Within ML-r2SCAN, HfPb/a-SiO2 (remark: a learned potential made the glass) is found to have an unrelaxed interfacial separation energy per unit area of 0.21 J m-2.
GaP0.5625Sb0.4375/In0.875Al0.125P on GaSb(001) was studied in ML-HSE06+SOC (remark: this method failed a lab check), where its ΔE_v (GaP0.5625Sb0.4375 relative to In0.875Al0.125P) equals 0.65 eV.
the β-Al1.5In0.25Ga0.25O3–β-AlIn0.25Ga0.75O3 heterointerface (substrate: β-Ga2O3(001)) was studied in an ML model of a dielectric-dependent hybrid+SOC (remark: this method failed a lab check), where its ΔE_v (β-Al1.5In0.25Ga0.25O3 relative to β-AlIn0.25Ga0.75O3) equals -0.15 eV.
La3Ni4Sn3Ir2 (P42/mmc) was studied in ML-r2SCAN, where its electron-phonon resistivity at 300 K equals 91 μΩ·cm.
amorphous HfBTiOx (Hf:B:Ti = 70:22:8) was studied in ML-r2SCAN+rVV10 (remark: a learned potential made the glass), where its Young modulus equals 128 GPa.
Within ML-r2SCAN, a ZrNi3 contact to β-Ga2O3(100) is found to have a specific interface energy γ_i of -1.00 J m-2.
Within ML-r2SCAN, EuCo9Si2 (F222) is found to have a shear modulus of 61 GPa.
Within ML-r2SCAN with HSE06's shift, amorphous La-Ti-O-N (cation ratio La:Ti = 63:37, N/(N+O) = 0.28) (remark: a learned potential made the glass; this method failed a lab check) is found to have a predicted Tauc band gap of 3.44 eV.
Within ML-HSE06, Ba2Y4Zn3P2O16 (P-1) is found to have a high-frequency dielectric constant of 3.45.
largely disordered Au3Ca/a-Al2O3 was studied in ML-r2SCAN (remark: a learned potential made the glass), where its unrelaxed interfacial separation energy per unit area equals 1.83 J m-2.
Within ML-r2SCAN+rVV10, amorphous Sb43Zn29Al22Sn6 oxide (remark: a learned potential made the glass) is found to have a Young modulus of 110 GPa.
Within ML-r2SCAN, Sr3ZnON2 (P4/mmm) is found to have a B_0 of 78 GPa.
Within ML-r2SCAN, SOF2 (P21) is found to have a predicted electronic band gap of 5.49 eV.
Within ML-r2SCAN, a niobium-germanium contact to AlGaAs2(001) is found to have a specific interface energy γ_i of 0.60 J m-2.
a Tl2Fe(SeO4)2·6H2O(010) slab (P21/c) (from the bulk band edges) was studied in ML-HSE06, where its ionization energy equals 5.56 eV.
Within ML-r2SCAN, amorphous Hf-Lu-O-N (cation ratio Hf:Lu = 79:21, N/(N+O) = 0.42) (remark: a learned potential made the glass) is found to have a dielectric constant κ (static) of 22.7.